Rough figures, taken from calculations and perturbed at random

* monoclinic HfO$_{2}$, yttrium–lithium complex (Y$_{\mathrm{Hf}}$–Li$_{\mathrm{i}}$): approximate DFT-HSE06 pair binding energy (positive means attraction) for Fermi energy at mid-gap 0.23 eV
* 4H-SiC, chlorine–hydrogen complex (Cl$_{\mathrm{C}}$–H$_{\mathrm{i}}$): approximate DFT-HSE06 pair binding energy (positive means attraction) for Cl$_{\mathrm{C}}^{•••}$ + H$_{\mathrm{i}}$′ ⇌ (Cl$_{\mathrm{C}}$–H$_{\mathrm{i}}$)$^{••}$ 2.4 eV
* AlN (space group P63mc), Pd migration by the interstitial mechanism, wurtzite, charge 0: approximate DFT-r2SCAN migration energy for two-dimensional diffusion in the (0 0 1) plane 0.8 eV
* α-Al$_{2}$O$_{3}$, titanium–yttrium complex (Ti$_{\mathrm{Al}}$–Y$_{\mathrm{Al}}$): approximate DFT-HSE06 pair binding energy (positive means attraction) for Ti$_{\mathrm{Al}}^{•}$ + Y$_{\mathrm{Al}}^{×}$ ⇌ (Ti$_{\mathrm{Al}}$–Y$_{\mathrm{Al}}$)$^{•}$ 0.28 eV
* α-quartz SiO$_{2}$, aluminum–carbon complex (Al$_{\mathrm{Si}}$–C$_{\mathrm{O}}$): approximate DFT-HSE06 (remark: Al_Si–C_O(+3) may not be converged) pair binding energy (positive means attraction) for Fermi energy at the valence band edge 5.49 eV
* 2H-MoS2 (space group P63/mmc), N on S's site next to a vacancy of Mo: approximate DFT-HSE06 (remark: N_S–v_Mo(-1) can rearrange into a lower defect; N_S–v_Mo can rearrange into a lower defect) transition level ε(0/-) measured from the VBM -0.01 eV
* HfZrO$_{4}$ (space group Pc, monoclinic), gallium–hydrogen complex (Ga$_{\mathrm{Hf}}$–H$_{\mathrm{i}}$), chemically ordered alloy: approximate DFT-HSE06 pair binding energy (positive means attraction) for neutral pair from neutral constituents 4.98 eV
* cubic Sc2O3 (space group Ia-3), N on O's site next to Zr on Sc's site: approximate DFT-HSE06 pair binding energy (positive means attraction) for N$_{\mathrm{O}}^{×}$ + Zr$_{\mathrm{Sc}}^{•}$ ⇌ (N$_{\mathrm{O}}$–Zr$_{\mathrm{Sc}}$)$^{•}$ 0.03 eV
* wurtzite GaN, manganese–vacancy complex (Mn$_{\mathrm{Ga}}$–V$_{\mathrm{N}}$): approximate DFT-HSE06 pair binding energy (positive means attraction) for neutral pair from neutral constituents 2.35 eV
* zinc-blende GaAs, oxygen–silicon complex (O$_{\mathrm{As}}$–Si$_{\mathrm{As}}$): approximate DFT-HSE06 pair binding energy (positive means attraction) for O$_{\mathrm{As}}^{•}$ + Si$_{\mathrm{As}}$′ ⇌ (O$_{\mathrm{As}}$–Si$_{\mathrm{As}}$)$^{×}$ 0.95 eV
* zinc-blende SiGe, vacancy–oxygen complex (V$_{\mathrm{Ge}}$–O$_{\mathrm{i}}$), chemically ordered alloy: approximate DFT-HSE06 (remark: v_Ge–O_i can rearrange into a lower defect; v_Ge(0) can rearrange into a lower defect) pair binding energy (positive means attraction) for neutral pair from neutral constituents 2.62 eV
* MgO (space group Fm-3m), Al on Mg's site next to N on O's site: approximate DFT-HSE06 pair binding energy (positive means attraction) for neutral pair from neutral constituents 5.54 eV
* zinc-blende GaP, oxygen–silicon complex (O$_{\mathrm{P}}$–Si$_{\mathrm{Ga}}$): approximate DFT-HSE06 pair binding energy (positive means attraction) for O$_{\mathrm{P}}$′ + Si$_{\mathrm{Ga}}^{•}$ ⇌ (O$_{\mathrm{P}}$–Si$_{\mathrm{Ga}}$)$^{×}$ 1.45 eV
* monoclinic ZrO$_{2}$, magnesium–yttrium complex (Mg$_{\mathrm{Zr}}$–Y$_{\mathrm{Zr}}$): approximate DFT-HSE06 pair binding energy (positive means attraction) for Mg$_{\mathrm{Zr}}^{×}$ + Y$_{\mathrm{Zr}}$′ ⇌ (Mg$_{\mathrm{Zr}}$–Y$_{\mathrm{Zr}}$)′ 0.18 eV
* monoclinic Ga$_{2}$O$_{3}$, iron–hydrogen complex (Fe$_{\mathrm{Ga}}$–H$_{\mathrm{i}}$): approximate DFT-HSE06 pair binding energy (positive means attraction) for neutral pair from neutral constituents 0.74 eV
* BN (space group F-43m), Ta migration by the interstitial mechanism, zinc-blende, charge +2, unpaired electrons: 1: approximate DFT-r2SCAN energy barrier for three-dimensional migration 2.77 eV
* diamond cubic Si (space group Fd-3m), As on Si's site next to Se on Si's site: approximate DFT-HSE06 pair binding energy (positive means attraction) for As$_{\mathrm{Si}}^{•}$ + Se$_{\mathrm{Si}}^{×}$ + e⁻ ⇌ (As$_{\mathrm{Si}}$–Se$_{\mathrm{Si}}$)$^{×}$ 0.5 eV
* zircon-type ZrSiO$_{4}$, interstitial tantalum diffusion, charge state +2, unpaired electrons: 1: approximate DFT-HSE06 energy barrier for migration along [0 0 1] 0.41 eV
* rutile SnO$_{2}$, interstitial sulfur diffusion, charge state +2: approximate DFT-r2SCAN energy barrier for migration along [0 0 1] 1.32 eV
* alpha-Ge, boron–boron complex (B$_{\mathrm{Ge}}$–B$_{\mathrm{Ge}}$): approximate DFT-HSE06 pair binding energy (positive means attraction) for B$_{\mathrm{Ge}}$′ + B$_{\mathrm{Ge}}$′ ⇌ (B$_{\mathrm{Ge}}$–B$_{\mathrm{Ge}}$)′′ -1.01 eV
* bixbyite In$_{2}$O$_{3}$, carbon–vacancy complex (C$_{\mathrm{O}}$–V$_{\mathrm{O}}$): approximate DFT-HSE06 (remark: C_O–v_O(+6) may not be converged; the host may rearrange around C_O–v_O(+4)) transition level ε(6+/4+) measured from the VBM 1.64 eV
* bulk 2H-WSe$_{2}$, interstitial germanium diffusion, charge state 0, unpaired electrons: 2: approximate DFT-r2SCAN (remark: r2SCAN's barrier changed by -0.14 eV from the smaller supercell to the larger, so it may not be converged in the cell's size; If the spin changes on the way, to 0 unpaired electrons, the barrier in r2SCAN could be as low as 0.63 eV; If the spin changes on the way, to 0 unpaired electrons, the barrier in HSE06 could be as low as 0.56 eV) migration energy for two-dimensional diffusion in the (0 0 1) plane 0.58 eV
* cubic Y$_{2}$O$_{3}$ (space group Ia$\bar{3}$, cubic), fluorine–nitrogen complex (F$_{\mathrm{O}}$–N$_{\mathrm{O}}$): approximate DFT-HSE06 transition level ε(0/2-) measured from the VBM 5.02 eV
* C (space group Fd-3m), Ge on C's site next to Sn on C's site: approximate DFT-HSE06 (remark: Ge_C–Sn_C(+1) may not be converged) pair binding energy (positive means attraction) for Ge$_{\mathrm{C}}^{×}$ + Sn$_{\mathrm{C}}^{×}$ + h⁺ ⇌ (Ge$_{\mathrm{C}}$–Sn$_{\mathrm{C}}$)$^{•}$ -2.17 eV